The numbers that follow are not calculations or measurements: all are machine-learned estimates of what the specified method would give. Some random noise has been added.

Density functional theory with ML-HSE06 puts the E_bind (neutral defects, positive means attraction) for the Auᵢ–Scᵢ center in CuAu-I ordered In₀.₅Ga₀.₅As (P4̄m2, tetragonal, ordered mixed crystal) at about 0.9 eV.
Result for As on Cd's site next to interstitial W in zinc-blende CdTe (F-43m), ML-HSE06 level, binding energy E_b (> 0 is attractive) for neutral defects: 2.5 eV.
The short answer is that the ML-r2SCAN segregation energy (minimum dopant energy over interface sites minus its energy within the semiconductor) for the Ge-on-Si substitution at the buried interface of ErS-covered Si(111) (remark: an idealized interface) is -0.13 eV.
Evaluating the relaxed separation work for Ni(111) in contact with Si3N4(0001) (α-silicon nitride type) across an interface containing 5.8 N atoms per square nanometre (remark: this method failed its lab check) with ML-r2SCAN+rVV10 gives 1.90 J/m^2.
For a system consisting of an interface holding 0.42 ML of S between Pt3Sn(111) and litharge-type PbO(001) (remark: not checked against measurements), the ML-r2SCAN work of separation after relaxation is about 0.0 J/m^2.
